Q: What does ML-DFT (r2SCAN) give for BaSn$_2$TeO$_6$ in C2/c?
A: The elastic modulus c$_{44}$ is 25.2 GPa.

Q: What does ML-DFT (r2SCAN) give for YGa$_2$In$_3$ in P6/mmm?
A: The elastic modulus c$_{44}$ is 19.5 GPa.

Task: estimate the ML-DFT (r2SCAN) result for SmN in P4/mmm.
Answer: elastic modulus c$_{44}$ 60.8 GPa

Task: estimate the ML-DFT (r2SCAN) result for Y3InBi2Te2Pt10 in P4/mmm.
Answer: elastic modulus c$_{44}$ 33.3 GPa